Approximate values: calculated results with some random noise added.

For the trap level Et − Ev (-/3+) of the indium-nitrogen pair (In_Sn–N_O) in tetragonal rutile SnO₂, approximate r²SCAN yields about 0.71 eV.
Estimated trap level Et − Ev (0/+) for Li on Mg's site next to Sc on Mg's site in MgO (Fm-3m) (approximate PBE0): about 0.61 eV.
Result for the fluorine-zirconium pair (F_O–Zr_Sc) in cubic Sc₂O₃, approximate r²SCAN level, trap level Et − Ev (+/2+): about 3.88 eV.
As for C on N's site next to Ti on Si's site in beta-Si3N4 (P63/m), the trap level Et − Ev (0/+) with approximate r²SCAN comes out at 0.3 eV.
Evaluating the trap level Et − Ev (-/0) for Mg on B's site next to a vacancy of B in BN (F-43m) (remark: Mg_B–v_B(0) can rearrange into a lower defect; Mg_B–v_B can rearrange into a lower defect) with approximate HSE06 gives 1.4 eV.
